formula	symmetry	functional	free-carrier plasma frequency [eV]
As4Ga3IrY2	P-4m2	ML-r²SCAN	3.94
Ga3Zn2	P6_3/mmc	ML-r²SCAN	8.25
P15PdTb16	Im-3m	ML-r²SCAN	2.15
Nb3Ir2Al9	Immm	ML-r²SCAN	2.71
AlN3NbY	P2_1/m	ML-r²SCAN	1.48
Ag2Ge2ScY	P3m1	ML-r²SCAN	1.47
Co6Cr5Pd	Immm	ML-r²SCAN	2.77
Ir7Si	Fm-3m	ML-r²SCAN	6.99
Y3Mn3Al17Ag6	Pmn21	ML-r²SCAN	2.37
Cu4Ga8Sr	P-3m1	ML-r²SCAN	5.57
La2Hf2In3	C2/m	ML-r²SCAN	2.39
Ga2La6Ru	P-62m	ML-r²SCAN	2.21
NiPt6Sc	P4/mmm	ML-r²SCAN	4.45
Co4Cr3S10Ta	P-43m	ML-r²SCAN	0.61
AlNi6Si	P4/mmm	ML-r²SCAN	3.02
CaHfP7Sc8	P-1	ML-r²SCAN	2.13